Estimated by a model fitted to DFT

formula  symmetry  system  method  migration barrier [eV]
GeO₂  #152  diffusion of interstitial boron, α-quartz, 1+ charge state  estimated DFT-r2SCAN  1.48
Y₃Al₅O₁₂  #230  diffusion of interstitial arsenic, garnet, 3+ charge state  ML-predicted DFT-HSE06  1.31
Y₂O₃  #206  yttrium-vacancy-assisted migration of yttrium-site copper, bixbyite, 4- charge state  estimated DFT-HSE06  2.3
SiC  #186  carbon-vacancy-assisted migration of carbon-site bismuth, 4H, neutral charge state  ML-DFT-r2SCAN  5.31
Si  #227  silicon-vacancy-assisted migration of silicon-site tin, diamond-cubic, 2- charge state  ML-predicted DFT-r2SCAN  1.56
InP  #216  diffusion of interstitial yttrium, zinc-blende, 3+ charge state  estimated DFT-r2SCAN  1.59
Sc₂O₃  #206  diffusion of interstitial germanium, bixbyite, 4+ charge state  surrogate DFT-r2SCAN  1.94
C  Fd-3m  As migration by the vacancy mechanism, diamond-cubic, on C's site, paired with a vacancy of C, charge -1  ML-DFT-HSE06  8.62